Throughout this document, values are a machine-learned model's estimates of what the named functional would produce, not calculations or measurements. Some random noise has been added.

The predicted segregation energy for S at a site normally held by Si sitting between the titanium film and the silicon (110) surface (remark: an idealized interface), using ML-estimated r2SCAN, is -3.3 eV.
When the Zr<sub>5</sub>Ge<sub>3</sub>/silicon (100) interface with a single Al atom replacing Si (remark: an idealized interface) is treated with ML-estimated r2SCAN, the segregation energy (final minus initial energy as the dopant leaves the semiconductor interior for the best interface site) is about -1.97 eV.
Next is P substituting for Si at the boundary between silicon (100) and a film of Zr<sub>5</sub>Ge<sub>3</sub> (remark: an idealized interface), where ML-estimated r2SCAN puts the segregation energy at -1.2 eV.
ML-estimated r2SCAN interface segregation energy (lowest-energy interface site minus semiconductor bulk site) for an interstitial Na atom sitting between the zirconium digermanide film and the SiGe (110) surface (remark: an idealized interface): about -1.9 eV.
ML-estimated r2SCAN predicts the segregation energy per dopant atom for the chromium (bcc)/SiGe (110) interface with B on the Si sublattice (remark: an idealized interface) to be -0.3 eV.
For Al substituting for Ge at the interface of germanium (110) with an overlayer of indium (remark: an idealized interface), the ML-estimated r2SCAN segregation energy (negative when the best interface site is more stable than a site inside the semiconductor) is -0.2 eV.
Next is the Sb-on-Si substitution at the buried interface of Mo<sub>3</sub>Ge (A15)-covered silicon (100) (remark: an idealized interface), where ML-estimated r2SCAN puts the interfacial dopant segregation energy at about -1.1 eV.
We report the ML-estimated r2SCAN bulk-to-interface transfer energy (dopant energy at the best interface site minus that in the semiconductor) for an interface between ZrCu<sub>5</sub> (relaxed from COD 1524372) and silicon (111) containing interstitial Ta (remark: an idealized interface) as -2.4 eV.
The short answer is that the ML-estimated r2SCAN interfacial segregation energy for substitutional B sitting between the thulium film and the SiGe (110) surface (remark: an idealized interface) is about -0.7 eV.
Entry for Au at an interstitial site at the interface that silicon (110) forms with tungsten (remark: an idealized interface): ML-estimated r2SCAN segregation energy (energy change on moving the dopant from inside the semiconductor to its most stable interface site) = -2.70 eV.
The ML-estimated r2SCAN data give the segregation energy (best interface site versus semiconductor bulk, negative values favour pile-up) for an interstitial Fe atom located at the SiGe (100)/rhenium boundary (remark: an idealized interface) as about -2.5 eV.
System: Mg at a site normally held by Si at the boundary between silicon (100) and a film of YIr (relaxed from COD 1523282) (remark: an idealized interface); functional: ML-estimated r2SCAN; segregation energy (energy change on moving the dopant from inside the semiconductor to its most stable interface site): -3.08 eV.
Evaluating the segregation energy (energy change on moving the dopant from inside the semiconductor to its most stable interface site) for Ge at a site normally held by Si at the interface of PtIn<sub>2</sub> on silicon (100) (remark: an idealized interface) with ML-estimated r2SCAN gives about 0.08 eV.
For a system consisting of one Mg atom in place of a host Ge atom sitting between the bismuth film and the germanium (100) surface (remark: an idealized interface), the ML-estimated r2SCAN segregation energy (minimum dopant energy over interface sites minus its energy within the semiconductor) is about -0.9 eV.
Using ML-estimated r2SCAN, we find that the segregation energy (final minus initial energy as the dopant leaves the semiconductor interior for the best interface site) for an interstitial Pt atom at the interface of PtIn<sub>2</sub> (relaxed from COD 9009697) on silicon (100) (remark: an idealized interface) is -1.9 eV.
For the segregation energy for the LaIr<sub>5</sub> (relaxed from COD 1523280)/silicon (111) interface with Zn at a site normally held by Si (remark: an idealized interface), the ML-estimated r2SCAN value is about -2.30 eV.
For a system consisting of the N interstitial at the plane of contact between Pt<sub>3</sub>Ga and silicon (100) (remark: an idealized interface), the ML-estimated r2SCAN interface segregation energy (referenced to the dopant inside the semiconductor, negative if the best interface site attracts it) is -1.2 eV.
The solute segregation energy (energy with the dopant at its preferred interface site less that with it in the semiconductor) that ML-estimated r2SCAN assigns to an extra Mn atom between lattice sites placed at the diplatinum silicide-on-silicon (111) interface (remark: an idealized interface) is -2.2 eV.
